Learned estimates of DFT results.

| Crystal | Space group | Case | Functional | Defect formation energy E_form of a closely spaced antisite pair [eV] |
|---|---|---|---|---|
| Ni2Sc3 | #139 | pair of Ni_Sc and Sc_Ni antisite defects, charge: 0 | ML-r²SCAN | 2.13 |